a film of Sm on InGaAs2 (110) was studied in ML-r²SCAN, where its interface energy equals -3.46 J m-2.
Ta5B6 on ZnO(0001) was studied in ML-r²SCAN, where its interface energy equals -0.48 J m-2.
a film of Re on InGaAs2 (001) was studied in ML-r²SCAN, where its interface energy equals 1.45 J m-2.
a film of Sc3In on CdTe (001) was studied in ML-r²SCAN, where its interface energy equals -0.74 J m-2.
a film of Zr2Si on Ga2AsP (001) was studied in ML-r²SCAN, where its interface energy equals 0.09 J m-2.
Hf2Pd on diamond(110) was studied in ML-r²SCAN, where its interface energy equals 2.75 J m-2.
Within ML-r²SCAN, a film of TaPd3 on Si (111) is found to have an interface energy of -0.05 J m-2.
a film of IrTe2 on CdTe (001) was studied in ML-r²SCAN, where its interface energy equals 0.70 J m-2.
AuGa2 on Si(001), with segregated Zn was studied in ML-r²SCAN, where its interface energy equals 0.74 J m-2.
Within ML-r²SCAN, a film of LaPb3 on diamond (001) is found to have an interface energy of 4.04 J m-2.
a film of Al on Ga2AsSb (001) was studied in ML-r²SCAN, where its interface energy equals 0.71 J m-2.
a film of ZrGa on AlN (10-10) was studied in ML-r²SCAN, where its interface energy equals 2.01 J m-2.
Within ML-r²SCAN, a film of YC2 on AlGaAs2 (110) is found to have an interface energy of -0.13 J m-2.
a film of AuCu on AlGaAs2 (001) was studied in ML-r²SCAN, where its interface energy equals 0.73 J m-2.
Within ML-r²SCAN, a film of BaGe on SiGe (001) is found to have an interface energy of 0.35 J m-2.
TiNi on AlSb(001) was studied in ML-r²SCAN, where its interface energy equals 0.53 J m-2.
HfRh on GaSb(110) was studied in ML-r²SCAN, where its interface energy equals 0.30 J m-2.
a film of Mo2B on AlGaAs2 (110) was studied in ML-r²SCAN, where its interface energy equals 1.66 J m-2.
Within ML-r²SCAN, a film of La2Sn5 on AlGaAs2 (001) is found to have an interface energy of -0.02 J m-2.
a film of Nb3Te on c-BN (001) was studied in ML-r²SCAN, where its interface energy equals 3.52 J m-2.
a film of Os on N-terminated diamond (001) was studied in ML-r²SCAN, where its interface energy equals 4.77 J m-2.
a film of Ti2AlC on O-terminated diamond (001) was studied in ML-r²SCAN, where its interface energy equals -6.49 J m-2.
a film of Tm on c-BN (001) was studied in ML-r²SCAN, where its interface energy equals 0.64 J m-2.
a film of Cr3B4 on Ge (110) was studied in ML-r²SCAN, where its interface energy equals 1.60 J m-2.
a film of MgAu on AlN (10-10) was studied in ML-r²SCAN, where its interface energy equals 1.76 J m-2.
a film of MoPt2Si3 on diamond (001) was studied in ML-r²SCAN, where its interface energy equals 3.73 J m-2.
Yb3Ge5 on AlGaN2(0001) was studied in ML-r²SCAN, where its interface energy equals 1.36 J m-2.
a film of NbIr3 on AlN (0001) was studied in ML-r²SCAN, where its interface energy equals 2.56 J m-2.
Nb3Ir on InAlAs2(001) was studied in ML-r²SCAN, where its interface energy equals 0.89 J m-2.
Within ML-r²SCAN, a film of HfB2 on AlGaAs2 (110) is found to have an interface energy of 1.83 J m-2.
a film of Co on AlN (000-1) was studied in ML-r²SCAN, where its interface energy equals 3.29 J m-2.
Within ML-r²SCAN, a film of CuAl on GaAs (001) is found to have an interface energy of 1.04 J m-2.